Machine-learning estimates, not calculations

1. trigonal BaSb2O6(10-12) grown on tetragonal NiSi3P4(100): ML-predicted r2SCAN+rVV10 work of interfacial separation 1.5 J/m²
2. P-3m1 CaI2(0001) on R-3m RbTmO2(0001): ML-predicted r2SCAN+rVV10 work of interfacial separation 0.2 J/m²
3. orthorhombic RuSb2(101) grown on cubic CdTe(100): ML-predicted r2SCAN+rVV10 work of interfacial separation 0.9 J/m²
4. cubic Ba3SnO(110) grown on cubic ZrRu(110): ML-predicted r2SCAN+rVV10 work of interfacial separation 1.9 J/m²
5. tetragonal Mo3B2(100) grown on cubic Ca(110): ML-predicted r2SCAN+rVV10 work of interfacial separation 2.3 J/m²
6. tetragonal CuMnAs(100) grown on hexagonal Re(0001): ML-predicted r2SCAN+rVV10 work of interfacial separation 3.7 J/m²
7. CuZn(110) deposited on BeAl2O4(101): ML-predicted r2SCAN+rVV10 (remark: this method failed a lab check: a work of adhesion's change between two substrates) work of separation (WoS) 0.9 J/m²
8. hexagonal PtSb(10-10) grown on cubic CaSe(100): ML-predicted r2SCAN+rVV10 (remark: this method failed a lab check: work of separation) work of interfacial separation 0.4 J/m²
9. orthorhombic SrZnO2(101) grown on scheelite-type CaWO4(101): ML-predicted r2SCAN+rVV10 work of interfacial separation 0.9 J/m²
10. P6/mmm BaAg5(10-10) on R-3m Sb(0001): ML-predicted r2SCAN+rVV10 work of interfacial separation 0.9 J/m²
11. orthorhombic V2C(010) grown on trigonal Li2ZrF6(10-10): ML-predicted r2SCAN+rVV10 (remark: this method failed a lab check: work of separation) work of interfacial separation 1.3 J/m²
12. hexagonal ScB2(0001) grown on orthorhombic TiSi(001): ML-predicted r2SCAN+rVV10 work of interfacial separation 3.8 J/m²
13. trigonal ZrS2(0001) grown on rhombohedral CaCN2(11-20): ML-predicted r2SCAN+rVV10 work of interfacial separation 0.4 J/m²
14. tetragonal FePt(101) grown on cubic Laves phase HfMo2(111): ML-predicted r2SCAN+rVV10 work of interfacial separation 4.8 J/m²
15. hexagonal CrSb(0001) grown on tetragonal ZrSiS(001): ML-predicted r2SCAN+rVV10 work of interfacial separation 1 J/m²
16. P4/mmm FeNi(001) on P42/mnm MgSb2O6(001): ML-predicted r2SCAN+rVV10 (remark: this method failed a lab check: work of separation) work of interfacial separation 3.9 J/m²
17. hexagonal ZrB2(10-11) grown on NaCl-type ThP(100): ML-predicted r2SCAN+rVV10 work of interfacial separation 2.1 J/m²
18. orthorhombic YCuS2(100) grown on tetragonal BiOCl(001): ML-predicted r2SCAN+rVV10 work of interfacial separation 0.4 J/m²
19. cubic KCl(100) grown on orthorhombic Ba3P4(100): ML-predicted r2SCAN+rVV10 work of interfacial separation 0.3 J/m²
20. Fm-3m YH2(110) on P63/mmc K3As(10-10): ML-predicted r2SCAN+rVV10 (remark: this method failed a lab check: work of separation) work of interfacial separation 0.9 J/m²
21. D88 Ti5Si3(10-11) grown on hexagonal ZrB2(11-20): ML-predicted r2SCAN+rVV10 work of interfacial separation 4 J/m²
22. tetragonal InBi(001) grown on cubic TiW(100) [bcc (100)]: ML-predicted r2SCAN+rVV10 work of interfacial separation 2.5 J/m²
23. full-Heusler Co2FeAl(110) grown on antifluorite Rh2P(111): ML-predicted r2SCAN+rVV10 work of interfacial separation 3 J/m²
24. P63/mmc NiSb(10-11) on Fm-3m La(100): ML-predicted r2SCAN+rVV10 work of interfacial separation 3.1 J/m²
25. R-3m MoB2(10-14) on Pnma BaCl2(001): ML-predicted r2SCAN+rVV10 (remark: this method failed a lab check: work of separation) work of interfacial separation 0.8 J/m²
26. orthorhombic Pd3S(110) grown on cubic Laves phase ZrW2(110): ML-predicted r2SCAN+rVV10 work of interfacial separation 4.9 J/m²
27. face-centered cubic Ag(111) grown on hexagonal Hf(0001): ML-predicted r2SCAN+rVV10 work of interfacial separation 3.1 J/m²
28. CuZn(110) on LaScO3(010) (orthorhombic perovskite structure): ML-predicted r2SCAN+rVV10 (remark: this method failed a lab check: a work of adhesion's change between two substrates) work of separation (WoS) 1.4 J/m²
29. cubic TbHg(100) grown on hexagonal LaSeF(10-10): ML-predicted r2SCAN+rVV10 (remark: this method failed a lab check: work of separation) work of interfacial separation 1.6 J/m²
30. R-3m CuGaO2(01-12) on Pna21 ZnCl2(100): ML-predicted r2SCAN+rVV10 work of interfacial separation 0.8 J/m²
31. Fm-3m AcH2(110) on Pm-3m SrMg(110): ML-predicted r2SCAN+rVV10 work of interfacial separation 1.2 J/m²
32. P-4m2 InGaSb2(100) [zincblende (110)] on Fm-3m SrTe(100): ML-predicted r2SCAN+rVV10 work of interfacial separation 0.3 J/m²